Surrogate-model predictions for materials that may not exist (not first-principles results).

When P3̄m1 Sb₂Te(0001) on top of Fm3̄m CrN(100) is calculated with ML-r²SCAN+rVV10 with HSE06 band edges (remark: this method failed a lab check), the E_c − E_F at the interface is 0.72 eV.
When I4/mmm In(101) on top of C2/c CaGa₄O₇(100) is calculated with ML-r²SCAN+rVV10 with HSE06 band edges (remark: this method failed a lab check), the E_c − E_F at the interface is 1.23 eV.